Estimated by a model fitted to DFT

ML-predicted HSE06 run on alpha-quartz SiO2 (P3221), interstitial C next to interstitial Na finished: binding energy of the complex (isolated defects minus complex) for C(i)^•• + Na(i)^• -> (C(i)-Na(i))^••• = -1.62 eV
estimated HSE06 run on quartz-type GeO2, aluminum-copper pair (Al(Ge)–Cu(i)) (remark: shallow levels aren't counted) finished: Ec − ε(2-/0) = 0.13 eV